README: all listed values are machine-learned estimates of what the stated method would give and should not be cited as calculations or measurements. Some random noise has been added.

Next is interstitial Mn next to interstitial Nb in beta-Si3N4 (P63/m), where ML-estimated HSE puts the binding energy (positive if they attract) (between neutral defects) at 2.6 eV.
For the E_bind (energy cost of separating the pair) for neutral pair from neutral constituents of silver in an interstitial position complexed with molybdenum in an interstitial position in α-quartz GeO2, ML-estimated HSE yields -0.1 eV.
For a Br-on-O substitution next to a Zn interstitial defect in tetragonal strontium titanium oxide (No. 140), we find the ML-estimated HSE binding energy (positive if bound) for neutral defects to be -0.3 eV.
Method: ML-estimated HSE; property: binding energy Eb for neutral defects (> 0 is attractive); structure: a vacancy of As next to Ge on Ga's site in zinc-blende GaAs (F-43m); value: about 1.1 eV.
Applied to a defect pair of As on the Zn site and a Hf interstitial defect in zinc selenide (ZnSe), ML-estimated HSE gives the pair binding energy (neutral pair from neutral constituents, positive if bound) as 2.75 eV.
ML-estimated HSE binding energy (positive if they attract) (between neutral defects) for Si on La's site next to Si on O's site in hexagonal La2O3 (P-3m1): 3.7 eV.
For a system consisting of N on O's site next to S on O's site in monoclinic ZrO2 (P21/c), the ML-estimated HSE binding energy of the complex (neutral pair from neutral constituents, positive means attraction) is about 0.8 eV.
Question: For a pair made of Hf at the Zr position and a Zn interstitial in zirconium orthosilicate (ZrSiO4) (I41/amd), what is the binding energy for neutral defects (positive if bound) in ML-estimated HSE? Answer: 1.0 eV.
Here the binding energy (positive if they attract) (between neutral defects) for a Co–Br defect pair (Co_i–Br_N) in h-BN is given by ML-estimated HSE as 3.2 eV.
If you need the complex binding energy for neutral pair from neutral constituents (positive means attraction) for a pair made of a substitutional Si atom and a substitutional N atom in C (Fd3̄m, no. 227), ML-estimated HSE gives 2.1 eV.
With the ML-estimated HSE functional, the binding energy for neutral pair from neutral constituents (isolated defects minus complex) for the Ti–Sc complex (Tiᵢ–Scᵢ) in HfZrO₄ (Pc, #7, ordered alloy structure) works out to -0.42 eV.
